Machine-learned estimates follow: all values approximate what the named method would give, and none is a calculation or measurement. Some random noise has been added.

The ML-estimated r2SCAN data give the work of separation (relaxed separated slabs minus the joined interface, per unit area, with the impurity on its preferred side) for rock salt-type BaO(001) coated with Co(0001), with 9.2 Cl atoms per square nanometre at the boundary (remark: not checked against measurements) as 0.64 J/m².
The ML-estimated HSE06 prediction for the pairwise binding energy of Ge (Fd-3m) with In on the Ge sublattice sitting right next to substitutional Fe (remark: all defects neutral) is about 0.2 eV.
Note that the ML-estimated r2SCAN dopant segregation energy (positive if the dopant prefers the semiconductor interior to every interface site) for substitutional Se at the interface of BaGe on Si(111) (remark: an idealized interface) is about -2.25 eV.
ML-estimated r2SCAN predicts the bulk-to-interface segregation energy for an interface between HfB2 (AlB2 type) and Si(001) containing substitutional Se on the Si site (remark: an idealized interface) to be about -2.8 eV.
The ML-estimated HSE06 number for the neutral-state binding energy of substitutional C on the Ti site in the first coordination shell of As occupying one Sr site in tetragonal SrTiO3 is 1.2 eV.
The short answer is that the ML-estimated HSE06 pair binding strength (energy by which the neutral pair lies below its separate neutral constituents) for a pair of adjacent defects in SiGe, ordered as zinc blende (the real alloy is random) comprising interstitial B and the As-on-Si substitution is 0.89 eV.
The predicted defect-defect binding energy for the first-neighbour pair formed by one Mg atom in place of a host Ge atom and a single As atom replacing Ge in Ge (remark: all defects neutral), using ML-estimated HSE06, is 2.1 eV.
For Cu(001) on Pd2Si(11-21) (Fe2P structure) with F impurities at 2.8e14 cm⁻² between them (remark: not checked against measurements), ML-estimated r2SCAN gives the relaxed work of separation (impurity left on the energetically preferred surface) as 1.53 J/m2.
Here the pair binding strength (energy by which the neutral pair lies below its separate neutral constituents) for a pair of adjacent defects in LaAlO3 comprising the O monovacancy and B substituting for La is given by ML-estimated HSE06 as 0.0 eV.
Applied to the Zr interstitial at the buried interface of Sb-covered Si(111) (remark: an idealized interface), ML-estimated r2SCAN gives the interface segregation energy (lowest-energy interface site minus semiconductor bulk site) as -2.38 eV.
If ML-estimated r2SCAN+rVV10 is used for Fe(110) deposited over S at an areal density of 6.3 nm^-2 on BaO-ended BaTiO3(001) (cubic perovskite structure) (remark: this method failed a lab check: a work of adhesion's change between two substrates), the resulting relaxed separation work (lower of the values for leaving the impurity on the film or on the substrate) is about 0.5 J/m2.
For interstitial Ag immediately neighbouring N at a site normally held by O in Cu2O (Pn-3m) (remark: all defects neutral), the pair binding energy at the ML-estimated HSE06 level of theory is 1.5 eV.
Going by ML-estimated r2SCAN+rVV10, the relaxed separation energy per unit area for the W(110)/Sr-ended SrVO3(001) (cubic perovskite structure) interface after the addition of a sheet density of 2.3e14 Cl atoms per cm² (remark: this method has passed no lab check, and failed one on pairs that react) should be 0.51 J/m2.
The value we adopt for the ML-estimated r2SCAN bulk-to-interface transfer energy (dopant energy at the best interface site minus that in the semiconductor) of the Fe/Ge(110) heterointerface hosting a single Zn atom replacing Ge (remark: an idealized interface) is -0.67 eV.
According to ML-estimated HSE06, the binding energy (energy released when two neutral defects form a neutral pair) for Ge (Fd-3m) with an extra Ru atom between lattice sites sitting right next to a single Na interstitial equals about 1.02 eV.
